Estimated by a model fitted to DFT

bixbyite In2O3 (Ia-3), interstitial F atom and the K_i defect side by side
functional: ML-HSE06
remark: shallow levels aren't counted
transition level above valence band (+1/0): 0.58 eV

alpha-Al2O3 (R-3c), Re on Al's site next to interstitial Cu
functional: surrogate HSE06
remark: shallow levels aren't counted
energy of the +1/0 transition above the valence band top: 5.83 eV

ZnTe (F-43m), Fe on the Zn sublattice and Mn at an interstitial site on neighbouring sites
functional: ML-HSE06
remark: shallow levels aren't counted
location of ε(0/-1) above the valence band edge: 2.18 eV

monoclinic HfO2 (P21/c), nearest-neighbour configuration of the Re-on-Hf substitution and one Lu atom in place of a host Hf atom
functional: ML-estimated HSE06
remark: shallow levels aren't counted
ε(-1/-2) − E_V: 5.06 eV

α-BeO, Re_Be-V_O complex
functional: surrogate HSE06
remark: shallow levels aren't counted
ε(+5/+4) referenced to the valence band edge: 0.97 eV

4H-SiC (P63mc), Mg in place of one Si atom paired with O at a Si site
functional: surrogate HSE06
remark: shallow levels aren't counted
+2/+1 charge-state transition energy above the VBM: 0.08 eV

zinc-blende InP, Ga at a site normally held by P immediately neighbouring substitutional Ca on the In site
functional: surrogate HSE06
remark: shallow levels aren't counted
E(+3/+1) − E_VBM: 0.36 eV

monoclinic ZrO2 (P21/c), O at a Zr site next to P substituting for Zr
functional: ML-estimated HSE06
remark: shallow levels aren't counted
0/-1 charge-state transition energy above the VBM: 3.16 eV

crystalline InGaZnO4, with Ga and Zn ordered in rows, complex of one Re atom in place of a host In atom and interstitial Li at nearest-neighbour separation
functional: ML-HSE06
remark: shallow levels aren't counted
ε(+4/+3) − E_V: 1.42 eV

α-quartz SiO2 (P3221), nearest-neighbour configuration of Nb substituting for Si and S substituting for O
functional: estimated HSE06
remark: shallow levels aren't counted
ε(+2/+1) above the valence band maximum: 0.59 eV

tetragonal SnO, As_O-S_O complex
functional: estimated HSE06
remark: shallow levels aren't counted
E(+2/+1) − E_VBM: 0.14 eV

wurtzite GaN, nearest-neighbor pair of a tungsten atom occupying a gallium site and an iron atom occupying a gallium site
functional: ML-HSE06
remark: shallow levels aren't counted
transition level above valence band (+1/0): 2.4 eV

hexagonal La2O3 (P-3m1), Sr on La's site next to interstitial K
functional: ML-HSE06
remark: shallow levels aren't counted
+1/0 thermodynamic level (from VBM): 0.48 eV

silicon, 1NN complex of a single Ru atom replacing Si with B occupying one Si site
functional: ML-predicted HSE06
remark: shallow levels aren't counted
transition level above valence band (+1/0): 0.84 eV

zinc-blende GaP (F-43m), complex of a vacant Ga site and an extra, interstitial Mn atom
functional: ML-predicted HSE06
remark: shallow levels aren't counted
0/-1 level relative to the VBM: 0.67 eV

bulk hexagonal BN, Zn_B-Zn_B pair
functional: surrogate HSE06
remark: shallow levels aren't counted
-1/-2 level relative to the VBM: 3.18 eV

SiGe, ordered as zinc blende (the real alloy is random), Sb on the Si sublattice and Pt on the Si sublattice side by side
functional: surrogate HSE06
remark: shallow levels aren't counted
transition level above valence band (0/-1): 0.82 eV

CuAu-I ordered InGaAs2 (P-4m2), arsenic in place of one indium atom paired with boron in place of one indium atom, an ordered alloy
functional: estimated HSE06
remark: shallow levels aren't counted
transition level for +1/0 relative to the VBM: 0.52 eV

wurtzite AlN, nearest-neighbour configuration of Sn substituting for Al and Ge at a site normally held by Al
functional: estimated HSE06
remark: shallow levels aren't counted
ε(+2/0) above the valence band maximum: 3.91 eV

zinc-blende GaAs (F-43m), Y on Ga's site next to a vacancy of Ga
functional: ML-estimated HSE06
remark: shallow levels aren't counted
transition level above valence band (-2/-3): 0.72 eV

Si2N2O (Cmc21), V_N-H_i pair
functional: estimated HSE06
remark: shallow levels aren't counted
0/-2 ionization level above the VBM: 5.37 eV

anatase (TiO2), nearest-neighbor pair of substitutional yttrium on the titanium sublattice and boron replacing a titanium atom
functional: estimated HSE06
remark: shallow levels aren't counted
0/-1 level, VBM-referenced: 1.29 eV

bulk 2H-WSe2, first-neighbour pair formed by a single Na atom replacing W and I substituting for Se
functional: estimated HSE06
remark: shallow levels aren't counted
transition level above valence band (-2/-3): 1.08 eV

cassiterite (SnO2), complex of a Li atom at an interstitial site and a Ni interstitial
functional: ML-predicted HSE06
remark: shallow levels aren't counted
thermodynamic +3/+2 level above the valence band: 1.57 eV

cubic Y2O3 (Ia-3), Cd on Y's site next to Lu on Y's site
functional: ML-predicted HSE06
remark: shallow levels aren't counted
+1/0 level, VBM-referenced: 0.77 eV

Hf0.5Zr0.5O2 in hafnia's polar orthorhombic form, with Hf and Zr in alternate (001) planes, As_O-Sr_Hf complex
functional: ML-estimated HSE06
remark: shallow levels aren't counted
location of ε(+3/+1) above the valence band edge: 2.17 eV

quartz-type GeO2, N on O's site next to Sc on Ge's site
functional: ML-HSE06
remark: shallow levels aren't counted
0/-1 ionization level above the VBM: 2.94 eV

β-Ga2O3, B on Ga's site next to N on O's site
functional: ML-estimated HSE06
remark: shallow levels aren't counted
E(+4/+3) − E_VBM: 0.93 eV

zinc-blende ZnSe, first-neighbour pair formed by Ge at a site normally held by Zn and one Cl atom in place of a host Se atom
functional: ML-predicted HSE06
remark: shallow levels aren't counted
transition level above valence band (+3/+1): 0.61 eV

hafnon, HfSiO4, nearest-neighbour configuration of Fe substituting for Hf and Sn on the Hf sublattice
functional: estimated HSE06
remark: shallow levels aren't counted
transition level above valence band (+1/0): 0.72 eV

zinc-blende GaSb (F-43m), Fe_Ga-La_Ga complex
functional: ML-predicted HSE06
remark: shallow levels aren't counted
location of ε(0/-1) above the valence band edge: 0.07 eV

MgO (Fm-3m), Cu_Mg-Be_i pair
functional: ML-estimated HSE06
remark: shallow levels aren't counted
(+2/+1) level measured from the valence band maximum: 2.2 eV